Output of a DFT surrogate for possibly hypothetical materials.

Q: What does ML-DFT-r2SCAN give for LuSc2 [Cmcm]?
A: The elastic constant C13 is 30 GPa.

Q: What does ML-DFT-r2SCAN give for Al5Pd4La2 [Fmmm]?
A: The elastic constant C13 is 73 GPa.

Task: estimate the ML-r²SCAN+rVV10 and r²SCAN result for Bi2SbAsP4 [Cm].
Answer: elastic constant C13 19 GPa

Task: estimate the ML-DFT-r2SCAN result for Sn6Cr4Ca [I-42m].
Answer: elastic constant C13 30 GPa

Q: What does ML-DFT-r2SCAN give for SrGePtSn2 [I-4m2]?
A: The elastic constant C13 is 59 GPa.

Q: What does ML-DFT-r2SCAN give for Zn8Pd3 [C2/m]?
A: The elastic constant C13 is 94 GPa.

Task: estimate the ML-r²SCAN+rVV10 result for TaPF10 [P-1].
Answer: elastic constant C13 11 GPa

Task: estimate the ML-DFT-r2SCAN result for TiY3N4 [Cmmm].
Answer: elastic constant C13 100 GPa

Q: What does ML-DFT-r2SCAN give for AlZnYLa [P4mm]?
A: The elastic constant C13 is 47 GPa.

Q: What does ML-DFT-r2SCAN give for AlCa3Sr [P21/m]?
A: The elastic constant C13 is 11 GPa.

Task: estimate the ML-r²SCAN+rVV10 and r²SCAN result for In2Zn10Se9S4 [I41md].
Answer: elastic constant C13 40 GPa

Q: What does ML-r²SCAN+U give for Sm9Y4Sb5N3O6 [C2/m]?
A: The elastic constant C13 is 52 GPa.

Q: What does ML-DFT-r2SCAN give for SnAg4Sb3 [Imm2]?
A: The elastic constant C13 is 56 GPa.

Q: What does ML-DFT-r2SCAN give for Al2ZnNb [I-4m2]?
A: The elastic constant C13 is 67 GPa.

Q: What does ML-DFT-r2SCAN give for AlZnBS4 [I-4]?
A: The elastic constant C13 is 49 GPa.

Q: What does ML-r²SCAN+rVV10 and r²SCAN give for RaSiSb2Se5O [Pc]?
A: The elastic constant C13 is 19 GPa.